Formula	Functional	Intergranular segregation free energy [eV]
solid solution of lithium in platinum at a temperature of 900 K	ML-r2SCAN meta-GGA	0.0